Machine-learning estimates, not calculations

C in Fd-3m, F interstitial beside an Al atom occupying a C site by ML-HSE06 (remark: shallow levels aren't counted) => E(-1/-2) − E_VBM 3.2 eV
cuprite Cu2O, Be on the Cu site paired with a missing O atom by estimated HSE06 (remark: shallow levels aren't counted) => ε(+1/0) referenced to the valence band edge 1.42 eV
monoclinic HfO2 in P21/c, extra C atom between lattice sites and Cu at an interstitial site side by side by surrogate HSE06 (remark: shallow levels aren't counted) => E(-2/-3) − E_VBM 5.2 eV
Si-I, first-neighbour pair formed by Cu at an interstitial site and one Cl atom in an interstitial position by estimated HSE06 (remark: shallow levels aren't counted) => ε(+1/0) − E_V 0.7 eV